Estimates, from a fitted model

ML-estimated band gap [eV]
Ce₂SnS₄.₉₈Te₀.₀₂: 1.42
Ca₀.₈₅Ba₀.₁₅ZrO₃: 5.52
Al₀.₀₇Ga₁.₉₃O₃: 5.03
Ba3In0.94Ag0.06S4Cl: 3.38
Na₃Eu₆C₃Cl₇O₇: 2.36
Cu2Cd0.25Ni0.75SiS4: 1.68
Ce₀.₉Eu₀.₁O₁.₉: 3.08
Ba₂Ge₀.₉₇Si₀.₀₃Te₂S₂: 1.72
BaGa₁.₉In₀.₁Te₄: 1.33
Cd₀.₉₇Hg₀.₀₃Te (F4̄3m): 1.35
Cs₂GeP₂: 1.74
SbGeO₄: 3.71
ordered KSe₀.₅S₁.₅: 2.27
Ti0.41Sn1.59CuS4: 0.79
Fe₀.₅Mn₀.₅O₂ (Pnnm): 0.89
Cu3NbS3.7Se0.3: 2.51
Na₂Hg₃Se₄: 1.47
Cs₂SnCl₀.₄₂Br₅.₅₈: 2.98
Ge₀.₄₆Sn₀.₅₄O₂: 3.96
ordered SnTe₀.₇₅S₀.₂₅: 0.38
HfI₆Li₂ (Fm3̄m): 2.67
Rb₃P: 0.87
Cu2CaN2: 1.24
InH9N3F3: 5.54